Machine-learning estimates, not calculations

crystal  method  remark  result
P4₂/mnm SnO₂ (100) with a P6/mmm ScB₂ (112̄0) overlayer  ML-r2SCAN+rVV10  this method failed a lab check: work of separation  ideal work of separation (W_sep) 3.42 J/m²
P4/mmm NbIr(110) on Fd-3m Ge(111)  ML-r2SCAN+rVV10  this method failed a lab check: work of separation  ideal work of separation (W_sep) 3.2 J/m²
Fm3̄m HoS (100) with an I4₁/amd YSi₂ (101) overlayer  ML-r2SCAN+rVV10  -  ideal work of separation (W_sep) 1.44 J/m²
Pm3̄m YbHg (111) with a Pm3̄m HoTl (110) overlayer  ML-r2SCAN+rVV10  -  ideal work of separation (W_sep) 1.82 J/m²
Fm3̄m CdO (100) with a Fm3̄m HgF₂ (110) overlayer  ML-r2SCAN+rVV10  -  ideal work of separation (W_sep) 1.05 J/m²
Pnnm FeAs₂ (010) with a P6̄2m TaN (101̄0) overlayer  ML-r2SCAN+rVV10  this method failed a lab check: work of separation  ideal work of separation (W_sep) 3.32 J/m²
Fm3̄m ScSe (100) with a Fm3̄m InTe (100) overlayer  ML-r2SCAN+rVV10  -  ideal work of separation (W_sep) 0.76 J/m²
R3̄m GaGeTe (0001) with an I4/m Nb₅Te₄ (100) overlayer  ML-r2SCAN+rVV10  this method failed a lab check: work of separation  ideal work of separation (W_sep) 0.2 J/m²
I4/mcm KInTe₂ (110) with an I4/mmm TiH₂ (101) overlayer  ML-r2SCAN+rVV10  this method failed a lab check: work of separation  ideal work of separation (W_sep) 0.86 J/m²
I4/mmm Sr₄As₂O (001) with an I4/m Nb₂₁S₈ (100) overlayer  ML-r2SCAN+rVV10  this method failed a lab check: work of separation  ideal work of separation (W_sep) 1.14 J/m²
Pm-3m Ni3Si(110) on I-43d Bi4Si3O12(110)  ML-r2SCAN+rVV10  this method failed a lab check: work of separation  ideal work of separation (W_sep) 1.49 J/m²
Pm3̄m PbTiO₃ (110) with a F4̄3m ZnSe (100) overlayer  ML-r2SCAN+rVV10  -  ideal work of separation (W_sep) 1.09 J/m²
Im3̄m Ta (110) with a Pm3̄m YbHg (110) overlayer  ML-r2SCAN+rVV10  -  ideal work of separation (W_sep) 2.66 J/m²
Sc (0001)/molybdenum disilicide-type MoSi₂ (001) interface  ML-r2SCAN+rVV10  this method has passed no lab check, and failed one on pairs that react  separation work 3.9 J/m²
P6/mmm NbAu₂ (101̄0) with a R3̄c Ni₃C (112̄3) overlayer  ML-r2SCAN+rVV10  -  ideal work of separation (W_sep) 4.58 J/m²
Fm-3m Ag(111) on Pm-3m PdCu3(100)  ML-r2SCAN+rVV10  -  ideal work of separation (W_sep) 2.86 J/m²